Surrogate-model predictions

{"formula": "crystalline InGaZnO4, with Ga and Zn ordered in rows", "case": "Ga occupying one O site next to a single Be interstitial", "xc": "ML-estimated HSE06", "binding energy (positive if they attract) (Ga_O(+3) + Be_i(+2) → Ga_O–Be_i(+5)) [eV]": -1.64}